* Y5Ga2Si (space group I4/mcm, No. 140): ML-DFT (r2SCAN) DOS at E_F 0.664 per eV per atom
* Ba2NI (space group R-3m, No. 166): ML-r2SCAN+rVV10 average phonon frequency 119 cm⁻¹
* TbTa6Cd3Ru4 (space group P-4m2): ML-DFT (r2SCAN) bulk modulus 160 GPa
* Ni(001) on CaCO3(10−14) (calcite structure): ML-r2SCAN+rVV10 (remark: this method failed a lab check) contact angle (CA) 135 degrees